NbN(100) (Fm-3m) on an YPt₃(100) (Pm-3m) substrate / ML-r²SCAN+rVV10 (remark: this method failed a lab check) / W_sep: 3.18 J m⁻²